Estimates from a network trained on simulations for known or invented materials (not first-principles results)

Sn13O10F6 (space group C2/c) by ML-r²SCAN -> electron effective mass m* 1.00 m_0
NiCdK2F6 (space group R3) by ML-r2SCAN+U -> electron effective mass m* 0.57 m_0
CaPbN2 (space group Pna21) by ML-HSE06 with spin-orbit coupling where it matters, over all directions -> electron effective mass m* 0.254 m_0
C13H7Cl2MgO2 (space group P2_1) by ML-r2SCAN+rVV10 -> electron effective mass m* 6.6 m_0